Machine-learning estimates, not calculations

Within surrogate HSE06, an interstitial H atom in the first coordination shell of one As atom in place of a host Hf atom in ferroelectric orthorhombic HfO2 is found to have a binding energy (positive if they attract) (between neutral defects) of 3.21 eV.